Within ML-r2SCAN, MnFeCuC (P4/nmm) is found to have a plasma frequency of 3.36 eV.
Within ML-r2SCAN, Nb4Ir5In (Pmmm) is found to have a plasma frequency of 5.91 eV.
Zr8Cu3Ag6Pt (P6/mmm) was studied in ML-r2SCAN, where its plasma frequency equals 2.72 eV.
Mo2NbGa2 (P4/mbm) was studied in ML-r2SCAN, where its plasma frequency equals 3.53 eV.
Ti5Co7Al4 (R3m) was studied in ML-r2SCAN, where its plasma frequency equals 1.58 eV.
Within ML-r2SCAN, ScTi2Ru5Al2 (Pm) is found to have a plasma frequency of 3.81 eV.
Within ML-r2SCAN, Zr3BeN (Cmcm) is found to have a plasma frequency of 3.34 eV.
Within ML-r2SCAN, Sc6Zn5Al (Cmmm) is found to have a plasma frequency of 3.57 eV.
Sn4BiSb2 (R-3m) was studied in ML-r2SCAN+rVV10, where its plasma frequency equals 5.93 eV.
Within ML-r2SCAN, Ba4Tb2Zn6Pd2C5 (Ibam) is found to have an unscreened plasma frequency ωp from the r²SCAN functional of 2.49 eV.
Within ML-r2SCAN, Sr2Al6In6Sn5 (Imm2) is found to have a plasma frequency of 4.35 eV.
Cu5Zn7Ga (I4/mmm) was studied in ML-r2SCAN, where its plasma frequency equals 6.51 eV.